This document contains no calculations or measurements, only machine-learned estimates of what each named method would give. Some random noise has been added.

[surrogate r2SCAN] The segregation energy (energy change on moving the dopant from inside the semiconductor to its most stable interface site) for one In atom in place of a host Si atom at an interface site in the Pd2Ga/Si(110) stack (remark: an idealized interface) is -1.76 eV.
The neutral-pair binding energy (positive when the pair is more stable than its separate neutral parts) for the nearest-neighbour pair of the S-on-O substitution and one B atom in an interstitial position in monoclinic HfO2, according to surrogate HSE06, is 0.5 eV.
[surrogate r2SCAN] The relaxed film-substrate work of separation for Si3N4(10-10) (β-silicon nitride structure) coated with Ru(0001), with an amount of N equivalent to 3/4 ML at the boundary (remark: not checked against measurements) is 1.6 J/m².
Based on surrogate HSE06, the neutral-interstitial binding energy for Si (Fd-3m) containing interstitial S attached to the Bi2V complex is estimated at 2.9 eV.
What does surrogate HSE06 give for the pairwise binding energy of interstitial Pd next to Y at a site normally held by Ge in germanium (remark: all defects neutral)? 2.2 eV.
If you need the neutral-state binding energy for the 1NN complex of a single F interstitial with interstitial Al in α-Al2O3, surrogate HSE06 gives about 6.5 eV.
The entry for the Br_Ge substitutional defect in the first coordination shell of one Ru atom in place of a host Si atom in SiGe, ordered as zinc blende (the real alloy is random) records the surrogate HSE06 association energy (energy released on pairing, with all species neutral) as 1.8 eV.
Property: defect-defect binding energy; system: Bi on the N sublattice in the first coordination shell of one Ta atom in place of a host Al atom in wurtzite AlN (remark: all defects neutral); surrogate HSE06 value: 0.0 eV.
Surrogate r2SCAN | a single O interstitial at an interface site in the ZrGe2 (C49)/Ge(111) stack (remark: an idealized interface) | dopant segregation energy (positive if the dopant prefers the semiconductor interior to every interface site) | about -3.4 eV
The surrogate HSE06 functional places the defect-pair binding energy (all species neutral, positive for attraction) for the first-neighbour pair formed by the Zn_Al substitutional defect and the vanadium-on-La substitution in LaAlO3 at 4.2 eV.
For reference, the surrogate HSE06 interstitial binding energy (relative to the existing neutral cluster and a distant neutral interstitial, positive if bound) for Si (Fd-3m) containing a single Na interstitial attached to the dopant-decorated vacancy C3V is 4.33 eV.
[surrogate HSE06] The neutral-pair binding energy for the S_Te substitutional defect and an interstitial Cl atom on neighbouring sites in ZnTe is 0.6 eV.
Surrogate r2SCAN+rVV10 puts the interfacial work of separation (both surfaces relaxed, impurity retained by the one that binds it more strongly) for TiN(001) in contact with α-MoB-type MoB(112) across an interface containing 0.22 ML of S (remark: this method has passed no lab check, and failed one on pairs that react) at 0.9 J/m².
The surrogate r2SCAN value of the interfacial segregation energy for the Mo interstitial at the Si(110) face beneath a layer of HfGe (remark: an idealized interface) is -2.8 eV.
With surrogate HSE06, the capture energy (drop in energy on adding one neutral interstitial to the neutral cluster) for silicon containing a single Ti interstitial attached to a complex of one vacancy and two In on adjoining lattice sites is 1.5 eV.
[surrogate HSE06] The pairing energy (isolated neutral defects minus neutral pair, positive if bound) for one Fe atom in place of a host Ge atom directly beside a single C interstitial in germanium is 2.4 eV.
